Fm-3m TaN(100) on Pm-3m SrTiO3(100) / ML-r2SCAN+rVV10 (remark: this method failed a lab check) / separation work: 2.03 J m⁻²
aluminum arsenide (111)B/lanthanum oxysulfide (0001) junction, coincidence cell 3 / ML-r2SCAN+rVV10 (remark: this method failed a lab check) / separation work: 1.26 J m⁻²
cadmium chloride (0001)/Ti3AlC(100) junction, coincidence cell 3 / ML-r2SCAN+rVV10 (remark: this method failed a lab check) / separation work: 0.82 J m⁻²
tantalum diboride (10-11)/magnesium fluoride (100) junction / ML-r2SCAN+rVV10 (remark: this method failed a lab check) / separation work: 0.53 J m⁻²
magnesium carbonate (10-14)/ditantalum boride (001) junction, coincidence cell 2 / ML-r2SCAN+rVV10 (remark: this method failed a lab check) / separation work: 1.55 J m⁻²
CuScS2(11-20)/Ga7Te10(01-12) junction / ML-r2SCAN+rVV10 (remark: this method failed a lab check) / separation work: 0.56 J m⁻²
Cmcm Y3Ge4(001) on P-3m1 ThCu2P2(10-11) / ML-r2SCAN+rVV10 (remark: this method failed a lab check) / separation work: 1.45 J m⁻²
Pnma Sr2Sn(100) on R-3m GeSb2Te4(0001) / ML-r2SCAN+rVV10 (remark: this method failed a lab check) / separation work: 0.82 J m⁻²
tetragonal barium titanate (110)/tin tungstate (100) junction / ML-r2SCAN+rVV10 (remark: this method failed a lab check) / separation work: 1.06 J m⁻²
SrN2O6(100)/hafnium nitride (100) junction / ML-r2SCAN+rVV10 (remark: this method failed a lab check) / separation work: 2.75 J m⁻²
Pnma Ca2Si(001) on P-3m1 SiTe2(01-11) / ML-r2SCAN+rVV10 (remark: this method failed a lab check) / separation work: 1.47 J m⁻²
cubic lanthanum aluminate (100)/Nb4N5(001) junction / ML-r2SCAN+rVV10 (remark: this method failed a lab check) / separation work: 2.63 J m⁻²
rhodium(100)/copper(110) junction, coincidence cell 2 / ML-r2SCAN+rVV10 (remark: this method failed a lab check) / separation work: 4.11 J m⁻²
silver(110)/molybdenum diselenide (0001) junction, coincidence cell 2 / ML-r2SCAN+rVV10 (remark: this method failed a lab check) / separation work: 0.76 J m⁻²
VIr3(110)/dinickel silicide (001) junction / ML-r2SCAN+rVV10 (remark: this method failed a lab check) / separation work: 5.11 J m⁻²
iridium oxide (100)/trigonal praseodymium(III) oxide (0001) junction, coincidence cell 3 / ML-r2SCAN+rVV10 (remark: this method failed a lab check) / separation work: 2.14 J m⁻²